Estimates, from a fitted model

For each compound: ML-estimated bulk modulus B [GPa]; ML-estimated shear modulus [GPa]; ML-estimated melting temperature [K]; ML-estimated average volume per atom [Å³]; ML-estimated highest phonon frequency [cm⁻¹]
MoLuCa₂O₆: 143 67 2127 12.62 770
V₅As₄Pt₄: 165 59 1430 14.91 307
TiGa₀.₁Fe₀.₉H₁.₉₄: 147 72 1353 8.17 1248
YTl4.8Rb0.2Cu2N12O24 (Pn-3): 27.1 13 606 13.77 1445
Mn3Mg3Al2O12: 169 90 1881 9.85 766
rhombohedral Sm₀.₂Ho₀.₈OF (R-3m): 139 70 2254 13.28 580
Nb1.96Zr0.04C: 232 110 2763 13.93 642
Sn₂Sr₂Yb: 37.5 22 1449 33.9 162